Formula  Symmetry  Method  Hole eff. mass [mₑ]
Fe(PH3)F3  Aem2  ML-r2SCAN+rVV10  3.2
Nb3TlH3Br10  P-1  ML-r2SCAN+rVV10  9
Mg2PdF8  P21/c  ML-r2SCAN+U  9
Sr2CaZn4FeGeSe9  P-1  ML-DFT-r2SCAN  5